Machine-learning estimates, not calculations

crystal	symmetry	system	method	result
AlN	-	beryllium–iron defect pair (Be_Al–Fe_Al)	surrogate HSE06 hybrid DFT	association energy for Be_Al⁻¹ + Fe_Al⁰ ⇌ (Be_Al-Fe_Al)⁻¹ (energy cost of separating the pair) 0.11 eV
bixbyite In₂O₃	-	aluminum–lithium defect pair (Al_In–Liᵢ)	estimated HSE06 hybrid DFT	association energy for Fermi level at the host's own trapped hole's level (energy cost of separating the pair) -0.1 eV
monoclinic HfO₂	P2₁/c	tin–nitrogen defect pair (Sn_Hf–Nᵢ)	ML-HSE06 hybrid DFT	association energy for Sn_Hf⁰ + Nᵢ⁺¹ ⇌ (Sn_Hf-Nᵢ)⁺¹ (energy cost of separating the pair) 0.26 eV
InP	-	selenium–carbon defect pair (Se_P–Cᵢ)	ML-estimated HSE06 hybrid DFT	association energy for Se_P⁺¹ + Cᵢ⁰ ⇌ (Se_P-Cᵢ)⁺¹ (energy cost of separating the pair) 0.2 eV
ZnTe	-	gallium–zirconium defect pair (Ga_Zn–Zr_Zn)	ML-estimated HSE06 hybrid DFT	association energy for Ga_Zn⁺¹ + Zr_Zn⁰ ⇌ (Ga_Zn-Zr_Zn)⁺¹ (energy cost of separating the pair) 0.2 eV
4H-SiC	P63mc	Cl on C's site next to Re on Si's site	ML-HSE06 hybrid DFT	association energy for Cl_C⁺³ + Re_Si⁺¹ ⇌ (Cl_C-Re_Si)⁺⁴ (energy cost of separating the pair) -0.68 eV
beta-Si₃N₄	P6₃/m	phosphorus–selenium defect pair (P_Si–Se_N)	ML-predicted HSE06 hybrid DFT	association energy for neutral pair from neutral constituents (energy cost of separating the pair) 3.67 eV
tetragonal ZrSiO₄	I4₁/amd	arsenic–beryllium defect pair (As_O–Be_Si)	ML-predicted HSE06 hybrid DFT	association energy for As_O⁻¹ + Be_Si⁻² ⇌ (As_O-Be_Si)⁻³ (energy cost of separating the pair) -0.8 eV
β-Ga₂O₃	-	strontium–vacancy defect pair (Sr_Ga–Va_Ga)	ML-HSE06 hybrid DFT	association energy for E_F at midgap (energy cost of separating the pair) 0.68 eV
ordered zinc blende InGaAs₂	-	tungsten diffusing interstitially, singly positive	ML-HSE06 hybrid DFT	migration barrier 0.86 eV
theta-Al₂O₃	-	germanium–nitrogen defect pair (Ge_Al–N_O)	estimated HSE06 hybrid DFT	association energy for E_F at the VBM (energy cost of separating the pair) -1.56 eV
zinc blende SiGe	F4̄3m	boron–potassium defect pair (B_Ge–Kᵢ), compositionally ordered alloy	surrogate HSE06 hybrid DFT	association energy for B_Ge⁻¹ + Kᵢ⁺¹ ⇌ (B_Ge-Kᵢ)⁰ (energy cost of separating the pair) 0.32 eV